| formula | symmetry | case | theory | predicted surface band gap [eV] |
|---|---|---|---|---|
| trigonal ThP2O6H2 | No. 164 | (01-12) surface | ML-r2SCAN+rVV10 | 5.04 |
| monoclinic SiAs2 | No. 14 | (010) surface | ML-DFT-r2SCAN | 1.15 |
| orthorhombic InAsS3 | No. 36 | (010) surface | ML-r2SCAN+rVV10 | 1.31 |
| orthorhombic Sb2Mg2O5 | No. 62 | (001) surface | ML-DFT-r2SCAN | 2.29 |
| cubic Sn3P4 | No. 227 | (111) surface | ML-DFT-r2SCAN | 0.24 |
| tetragonal Fe3Ga2Li5O10 | No. 77 | (110) surface | ML-r2SCAN+U | 2.04 |
| monoclinic In2SiS5 | No. 4 | (100) surface | ML-r2SCAN+rVV10 | 1.87 |
| K8ZrMo6O24 | C2/m | (100) surface | ML-DFT-r2SCAN | 4.24 |